Surrogate-model predictions

ML-r2SCAN+rVV10 run on Pm-3m SrMg(110) on P6_3/mmc MnTe(0001) (remark: this method failed a lab check: work of separation) finished: work per unit area to separate the interface into two free surfaces = 1.1 J m⁻²
ML-r2SCAN+rVV10 run on F-43m CdS(100) on P63/mmc Sc2O2S(0001) finished: work per unit area to separate the interface into two free surfaces = 0.4 J m⁻²
ML-r2SCAN+rVV10 run on P6_3/mmc Cd(0001) on Fd-3m HfW2(111) finished: work per unit area to separate the interface into two free surfaces = 3.3 J m⁻²
ML-r2SCAN+rVV10 run on P6_3/mmc ZrNi3(10-10) on Fm-3m ThSe(100) finished: work per unit area to separate the interface into two free surfaces = 2.6 J m⁻²
ML-r2SCAN+rVV10 run on P-62m Pt2Ge(10-11) on P213 PtAl(100) finished: work per unit area to separate the interface into two free surfaces = 2.8 J m⁻²
ML-r2SCAN+rVV10 run on interface between Ni(111) and zircon-type YPO4(100) (remark: this method failed a lab check: a work of adhesion's change between two substrates) finished: reversible work per unit area to separate the interface into two free surfaces = 0.9 J m⁻²
ML-r2SCAN+rVV10 run on Fm-3m Li2Te(111) on F-43m GaP(111)A finished: work per unit area to separate the interface into two free surfaces = 0.6 J m⁻²
ML-r2SCAN+rVV10 run on Cmcm ZrSi2(010) on P-42_1c Pd4S(001) finished: work per unit area to separate the interface into two free surfaces = 4.9 J m⁻²
ML-r2SCAN+rVV10 run on Fm-3m Pd(111) on R-3m RbSmSe2(10-11) (remark: this method failed a lab check: work of separation) finished: work per unit area to separate the interface into two free surfaces = 1.1 J m⁻²
ML-r2SCAN+rVV10 run on interface between Ru(0001) and α-MoB-type MoB(110) (remark: this method has passed no lab check, and failed one on pairs that react) finished: reversible work per unit area to separate the interface into two free surfaces = 4.7 J m⁻²
ML-r2SCAN+rVV10 run on P6_3/mmc Ho(10-11) on I4/mmm In(001) finished: work per unit area to separate the interface into two free surfaces = 2.3 J m⁻²
ML-r2SCAN+rVV10 run on Fm-3m Pd(100) on Fd-3m Si(100) (remark: this method failed a lab check: work of separation) finished: work per unit area to separate the interface into two free surfaces = 5.2 J m⁻²